crystal  method  remark  work of separation [J/m²]
Rh2P(110)/ScVO4(100) interface  ML-r2SCAN+rVV10  this method failed a lab check  0.90
CoSi2(110)/PbO(100) interface  ML-r2SCAN+rVV10  this method failed a lab check  0.49
CaPtO3(010)/GeS(001) interface  ML-r2SCAN+rVV10  this method failed a lab check  1.33
TaB2(0001)/HfN(100) interface  ML-r2SCAN+rVV10  this method failed a lab check  3.64
Ir(100)/CuGaSe2(110) interface  ML-r2SCAN+rVV10  this method failed a lab check  2.71
Pm-3m YMg(111) on Pmc21 ScAlN2(010) [wurtzite (10-10)]  ML-r2SCAN+rVV10  this method failed a lab check  2.21
I-42d SiO2(001) on C2/c GdNbO4(010)  ML-r2SCAN+rVV10  this method failed a lab check  2.22
SiC2N4(100)/Bi2Al4O9(010) interface  ML-r2SCAN+rVV10  this method failed a lab check  0.88
Fddd Ag2SO4(011) on Fm-3m CsF(110)  ML-r2SCAN+rVV10  this method failed a lab check  0.69
ZnPdF6(12-32)/InGaO3(11-20) interface  ML-r2SCAN+rVV10  this method failed a lab check  0.81
TiC(100)/Hf3Te2(001) interface  ML-r2SCAN+rVV10  this method failed a lab check  0.49
PtSe2(0001)/rhombohedral Rb2O(0001) interface  ML-r2SCAN+rVV10  this method failed a lab check  0.50
PtCoO2(01-12)/HgIn(01-12) interface  ML-r2SCAN+rVV10  this method failed a lab check  1.60
InGaZnO4(11-20)/NbAs2(20-1) interface, coincidence cell 2  ML-r2SCAN+rVV10  this method failed a lab check  1.12
Cu3Sn(100)/SiC2N4(111) interface  ML-r2SCAN+rVV10  this method failed a lab check  0.82
La2Si2O7(011)/LiAlGe(110) interface  ML-r2SCAN+rVV10  this method failed a lab check  1.02
Cr(100)/Cu(100) interface, coincidence cell 3  ML-r2SCAN+rVV10  this method failed a lab check  2.89
CsHgF3(100)/TiC(100) interface  ML-r2SCAN+rVV10  this method failed a lab check  1.95
PrMg2(111)/CdO(100) interface  ML-r2SCAN+rVV10  this method failed a lab check  2.62
tetragonal GeO2(100)/CoSi(100) interface  ML-r2SCAN+rVV10  this method failed a lab check  1.35
MoP(0001)/RuAl(110) interface  ML-r2SCAN+rVV10  this method failed a lab check  5.19
MnGa(001)/BaO(100) interface  ML-r2SCAN+rVV10  this method failed a lab check  1.04
Sr2Ta2O7(010)/Cu2HgGeS4(001) interface  ML-r2SCAN+rVV10  this method failed a lab check  0.61
CaO(100)/Tb(10-10) interface  ML-r2SCAN+rVV10  this method failed a lab check  1.18
Ni(110)/Co2MnSi(110) interface  ML-r2SCAN+rVV10  this method failed a lab check  4.56
Pm-3m ScRh3(111) on Fm-3m Pb(111)  ML-r2SCAN+rVV10  this method failed a lab check  2.48
Fm-3m NaI(100) on P63/mmc AuSn(10-10), fit 4  ML-r2SCAN+rVV10  this method failed a lab check  0.36
TaNi2(001)/hexagonal NbN(10-10) interface  ML-r2SCAN+rVV10  this method failed a lab check  3.55
Fm-3m Th(111) on Im-3m W(110), fit 2  ML-r2SCAN+rVV10  this method failed a lab check  3.80
P4/mmm K2PdCl4(001) on Fd-3m ZnGa2O4(100)  ML-r2SCAN+rVV10  this method failed a lab check  0.61
AgYTe2(001)/ScAlN2(010) [wurtzite (10-10)] interface  ML-r2SCAN+rVV10  this method failed a lab check  1.33
rhombohedral InSe(0001)/Ho2O2Se(0001) interface  ML-r2SCAN+rVV10  this method failed a lab check  0.34